Estimates for ideal, clean interfaces

formula	theory	remark	work of separation [J/m²]
tetragonal BaO2(001) on tetragonal Cu2WS4(001)	estimated r2SCAN+rVV10	-	0.4
Pnma PtSi(100) on Pmmm KAuO2(001)	estimated r2SCAN+rVV10	this method failed a lab check: work of separation	0.5
cubic SiGe(110) on orthorhombic Au2O3(010)	estimated r2SCAN+rVV10	-	3.9
cubic AlP(100) on rhombohedral NaInS2(10-14)	estimated r2SCAN+rVV10	-	1.1
P63/mmc Zn(10-10) on P2/c InTaO4(010)	estimated r2SCAN+rVV10	this method failed a lab check: work of separation	1
hexagonal Hf3Al3C5(0001) on cubic GaN(111)A	estimated r2SCAN+rVV10	this method failed a lab check: work of separation	3.4
B1 ThSe(100) on tetragonal Cu2S(101)	estimated r2SCAN+rVV10	this method failed a lab check: work of separation	1
3C-Ag(111) on cubic BaO(100)	estimated r2SCAN+rVV10	this method failed a lab check: work of separation	0.6